compound & space group & system & method & remark & result \\
\hline
KLa3Hf4Nb2Te2O24 & P-3 & - & ML-r²SCAN & - & shear modulus 43.0 GPa \\
orthorhombic Ce2Br5P2 & Cmmm & - & ML-r2SCAN+U & - & predicted band gap 0.00 eV \\
hexagonal CaMn3Pt2 & P6/mmm & - & ML-r²SCAN & - & shear modulus 52 GPa \\
cubic Bi12AlO20 & I23 & interchange of one Bi atom and one Al atom, charge: 0 & ML-r2SCAN+U & - & energy to exchange two nearby atoms 0.96 eV \\
orthorhombic gadolinium aluminate (GdAlO3) & Pcca & (001) facet & ML-r2SCAN+rVV10 & - & surface energy 1.54 J/m2 \\
gamma-sodium aluminate & - & - & ML-HSE06 & - & electronic permittivity 2.39 \\
tetragonal Bi2Re2Cl7 & P4/n & - & ML-r2SCAN+D4 & - & formation energy -0.86 eV/atom \\
glassy Sb10Si18Te72 & - & - & ML-r2SCAN+D3 & a learned potential made the glass & formation energy 0.04 eV/atom \\
monoclinic Bi2Se3O10(110)/hexagonal MoTe2(0001) interface & - & - & ML-r2SCAN+rVV10 with HSE06 band edges & - & valence offset (film less substrate) -2.80 eV \\
cubic PbGeS2 & P-43m & neutral missing S atom, under sulfur-rich conditions & ML-r2SCAN+rVV10 & - & formation energy 2.01 eV \\
CuZn(110)/LiF(001) (rock salt structure) stack & - & - & ML-r2SCAN+rVV10 with HSE06 band edges & - & electron barrier 6.29 eV \\
tetragonal YTi2Pt2 & I4/mmm & - & ML-r²SCAN & - & shear modulus 43.2 GPa \\
LaIr2 on β-Ga2O3(001) & - & - & ML-r2SCAN with HSE06 band edges & this method failed a lab check & electron barrier 0.21 eV \\
tetragonal Sc6Cu3Sb8Pd3 & P-42m & - & ML-HSE06 & - & predicted band gap 0.00 eV \\
orthorhombic ordered Cd0.75Zn0.25Te & Pmn21 & - & ML-r2SCAN+rVV10 & - & predicted band gap 1.31 eV \\
RaCaSiO4 & Cm & - & ML-r²SCAN & - & electronic permittivity by r2SCAN 3.05 \\
N-terminated diamond(001) with a ScRh3 overlayer & - & - & ML-r²SCAN & - & interface energy 2.75 J/m² \\
tetragonal beryllium fluoride (BeF2) & I41/acd & - & ML-r2SCAN+rVV10 & - & shear modulus 20.9 GPa \\
tetragonal NbInO4 & I41/amd & (101) facet & ML-r²SCAN & - & surface energy 0.75 J/m2 \\
P21/m NbSe3(001) on Fm-3m BaO(100) & - & - & ML-r2SCAN+rVV10 with HSE06 band edges & this method failed a lab check & electron barrier 2.26 eV \\
monoclinic La4Zn3Ge2Pt8N3 & P2 & - & ML-r²SCAN & - & plasma frequency 2.56 eV \\
crystalline HfNbN2 electrode on a-SiO2 & - & - & ML-r²SCAN & a learned potential made the glass & unrelaxed work of separation 0.48 J/m² \\
glassy Ga0.33Zn0.3Al0.19Sn0.18O1.44 & - & - & ML-r²SCAN & a learned potential made the glass & static dielectric constant 12.0 \\
tetragonal CaFeGa5 & P4/mmm & - & ML-r²SCAN & - & shear modulus 46.8 GPa \\
monoclinic Ta2O5(100)/GaVO4(20-1) [C2/m] interface & - & - & ML-r2SCAN+rVV10 with HSE06 band edges & - & valence offset (film less substrate) -0.43 eV \\
junction between InxAl1−xAs (x = 0.5625) and In0.4375Al0.5625As0.875Sb0.125, pseudomorphic on In0.375Al0.625As(001) & - & - & ML-HSE06 + SOC & this method failed a lab check & hole barrier from the first layer into the second -0.14 eV \\
monoclinic AgB2PO6 & C2/c & - & ML-r2SCAN+rVV10 & - & mean electron effective mass 0.70 m_e \\
monoclinic CuMgGe3N5 & Cc & N-on-Cu antisite defect & ML-HSE06 & further charges may be stable & transition level above valence band (0/-1) 1.49 eV \\
cubic Mo3Pd2Ag & P4132 & interchange of one Mo atom and one Pd atom, charge: 0 & ML-r²SCAN & - & energy to exchange two nearby atoms 0.93 eV \\
KCoO3 & Pm-3m & - & ML-r2SCAN+U & - & predicted band gap 0.00 eV \\
tetragonal Ti2CoGe2O7 & P-421m & (111) facet & ML-r²SCAN & - & surface energy 0.66 J/m2 \\
triclinic Ag16SnMg7Ge8Se32 & P1 & (10-1) facet & ML-r²SCAN & - & surface energy 0.34 J/m2 \\